Crystal; Space group; System; Theory; Formation energy of a pair of neighbouring anti-site defects [eV]
monoclinic Ni2V2O7; P2_1/c; interchange of one Ni atom and one V atom, charge: 0; ML-r²SCAN+U; 2.88
triclinic Cu3ZnO(AsO4)2; P-1; (Cu_Zn + Zn_Cu) defect complex, charge: 0; ML-r²SCAN+U; 0.54
tetragonal SrMn4Nb8; I4/mmm; (Nb_Mn + Mn_Nb) defect complex, charge: 0; ML-r2SCAN meta-GGA; 0.17
monoclinic CoAs; P2_1/m; (Co_As + As_Co) defect complex, charge: 0; ML-r2SCAN meta-GGA; 3.84
monoclinic SnTa4O12; C2; (Sn_Ta + Ta_Sn) defect complex, charge: 0; ML-r2SCAN meta-GGA; 0.91
hexagonal TlAgP2H4O8; P-6; (P_H + H_P) defect complex, charge: 0; ML-r2SCAN meta-GGA; 3.56
La8AgAu2; C2/m; Au and La on each other's sites, charge: 0; ML-r2SCAN meta-GGA; 1.22
MgCu2; Fd-3m; Cu and Mg on each other's sites, charge: 0; ML-r2SCAN meta-GGA; 1.15
tetragonal PrSbTe; P4/nmm; (Sb_Te + Te_Sb) defect complex, charge: 0; ML-r²SCAN+rVV10; 1.45
cubic ordered Al0.125Ga0.875As; F-43m; (Ga_Al + Al_Ga) defect complex, charge: 0; ML-r2SCAN meta-GGA; -0.11
cubic In3Sc; Pm-3m; (Sc_In + In_Sc) defect complex, charge: 0; ML-r2SCAN meta-GGA; 1.22
tetragonal Gd2CuS4; I4/mmm; (Cu_Gd + Gd_Cu) defect complex, charge: 0; ML-r2SCAN meta-GGA; 1.91
trigonal TaVB2C; P3m1; (Ta_C + C_Ta) defect complex, charge: 0; ML-r2SCAN meta-GGA; 9.31
hexagonal Mg5SiSb3; P6_3/mcm; (Si_Sb + Sb_Si) defect complex, charge: 0; ML-r2SCAN meta-GGA; 0.50
Sc5PS5; C2/m; P and Sc on each other's sites, charge: 0; ML-r²SCAN+rVV10; 6.93
orthorhombic KTi2SbO6; Pma2; (K_Sb + Sb_K) defect complex, charge: 0; ML-r2SCAN meta-GGA; 1.17
rhombohedral Ba6Pt5N; R-3c; (Ba_Pt + Pt_Ba) defect complex, charge: 0; ML-r2SCAN meta-GGA; 3.60
cubic Ce5Sn6B3Rh12; F-43m; (Rh_Sn + Sn_Rh) defect complex, charge: 0; ML-r2SCAN meta-GGA; 2.15
trigonal MgGeTeO6; P-31c; (Ge_Te + Te_Ge) defect complex, charge: 0; ML-r2SCAN meta-GGA; 1.48
tetragonal BaAgGe3; I4mm; (Ge_Ag + Ag_Ge) defect complex, charge: 0; ML-r2SCAN meta-GGA; 0.30
cubic Se7Mo; Im-3m; (Mo_Se + Se_Mo) defect complex, charge: 0; ML-r2SCAN meta-GGA; 4.02
rhombohedral Ti3Nb3Pt2; R32; (Ti_Pt + Pt_Ti) defect complex, charge: 0; ML-r2SCAN meta-GGA; 1.15
orthorhombic K2Si5PdAuS13; P2_12_12; (Si_K + K_Si) defect complex, charge: 0; ML-r²SCAN+rVV10; 3.65
tetragonal Rh3Sc5; I4/mmm; (Sc_Rh + Rh_Sc) defect complex, charge: 0; ML-r2SCAN meta-GGA; 2.22
CoPd12Pt6Rh6Au2; C2/m; Co and Rh on each other's sites, charge: 0; ML-r2SCAN meta-GGA; -0.14
tetragonal Y5Al2Sn; I4/mcm; (Y_Al + Al_Y) defect complex, charge: 0; ML-r²SCAN+rVV10; 2.21
Zr₂RhIrBi₂; Pm; paired Bi-on-Ir and Ir-on-Bi antisites, charge: 0; ML-r2SCAN meta-GGA; 3.75
monoclinic VRh4S8; C2/m; interchange of one V atom and one Rh atom, charge: 0; ML-r2SCAN meta-GGA; 0.67
hexagonal Tb5Sb3; P6_3/mcm; (Sb_Tb + Tb_Sb) defect complex, charge: 0; ML-r²SCAN+rVV10; 4.42
triclinic LaY3Ge2S10; P-1; (La_Ge + Ge_La) defect complex, charge: 0; ML-r²SCAN+rVV10; 3.05
orthorhombic InHg4Se2; Immm; (Hg_Se + Se_Hg) defect complex, charge: 0; ML-r²SCAN+rVV10; 0.66
rhombohedral Ba3GeO5; R3m; (Ge_Ba + Ba_Ge) defect complex, charge: 0; ML-r2SCAN meta-GGA; 4.46